{"compound": "film of R-3 calcium stannate (10-14) on Pm-3m HoRh (110)", "method": "ML-r2SCAN+rVV10", "remark": "this method failed a lab check", "work of separation W_sep [J/m2]": 2.7}
{"compound": "barium titanate/CaHf0.5Ti0.5O3 heterojunction on PbHfO3(001)", "method": "an ML model of a dielectric-dependent hybrid with spin–orbit coupling", "remark": "this method failed a lab check", "barrier height for holes going from BaTiO3 to CaHf0.5Ti0.5O3 [eV]": 0.6}
{"compound": "Sc5Sn3 on H-terminated diamond(110)", "method": "ML-r2SCAN with HSE06 band edges", "remark": "this method failed a lab check", "n-SBH [eV]": 4.8}
{"compound": "In0.5625Ga0.4375As0.1875P0.75Sb0.0625/aluminum arsenide heterojunction on InP(001)", "method": "ML-HSE06 with spin–orbit coupling", "remark": "this method failed a lab check", "barrier height for electrons going from In0.5625Ga0.4375As0.1875P0.75Sb0.0625 to AlAs [eV]": 0.3}
{"compound": "YScO3 (yttrium scandium oxide)", "space_group": "No. 185", "system": "scandium diffusion via vacancies, ion charge: 1, path: the easiest", "method": "ML-HSE06 on a learned potential's paths", "barrier height for migration [eV]": 2.2}
{"compound": "TaN on SiGe(001)", "method": "ML-r²SCAN", "interfacial energy per unit area (γ_int) [J/m2]": -0.4}
{"compound": "amorphous Al0.53Sc0.47O1.5", "method": "ML-r2SCAN+rVV10", "remark": "a learned potential made the glass", "modulus of elasticity in tension [GPa]": 141}
{"compound": "6H-SiC (000-1)/titanium aluminide interface", "method": "ML-r²SCAN", "interfacial energy per unit area (γ_int) [J/m2]": 0.7}